Crystal, Space group, System, Functional, E_mig [eV]
Ba5 F1 Sb3, I4/mcm, "interstitial F diffusion, ion charge: -1, path: the easiest", ML-r2SCAN+rVV10 on a learned potential's paths, 0.66
Nb2 O6 Pt1, Pbcn, "vacancy-mediated O self-diffusion, ion charge: -2, path: the easiest", ML-r2SCAN+U on a learned potential's paths, 1.06
Ba2 Cd1 Sb2, Ibam, "interstitial Cd diffusion, ion charge: 2, path: the easiest", ML-HSE06 on a learned potential's paths, 0.69
Zn2PbO4, Imma, "O migration by the vacancy mechanism, charge: -2, path: the easiest", ML-r2SCAN on a learned potential's paths, 0.92
Co3 Ta1, P6₃/mmc, "vacancy-mediated Co self-diffusion, path: the easiest", ML-r2SCAN on a learned potential's paths, 1.56
Ag1 Ru1 S3, Pca2₁, "vacancy-mediated S self-diffusion, path: the easiest", ML-r2SCAN+rVV10 on a learned potential's paths, 1.00
Bi2 O9 Sr1 Ta2, Cmc2₁, "vacancy-mediated Sr self-diffusion, ion charge: 2, path: the easiest", ML-r2SCAN on a learned potential's paths, 4.19
Y2Fe11Pb2O19, R3, "Y migration by the vacancy mechanism, charge: 3, path: the easiest", ML-r2SCAN+U on a learned potential's paths, 2.53
Ge2 H4 Ni3 O9, P31m, "vacancy-mediated Ge self-diffusion, ion charge: 2, path: the easiest", ML-r2SCAN+U on a learned potential's paths, 1.59
O3 Si1 Zn1, C2/c, "vacancy-mediated Zn self-diffusion, ion charge: 2, path: the easiest", ML-HSE06 on a learned potential's paths, 0.73
O5 Sc2 Si1, Pnnm, "interstitial O diffusion, ion charge: 2, path: the easiest", ML-HSE06 on a learned potential's paths, 0.87
Ba3 O7 Sn2, Cmcm, "interstitial Ba diffusion, ion charge: 2, path: the easiest", ML-HSE06 on a learned potential's paths, 1.00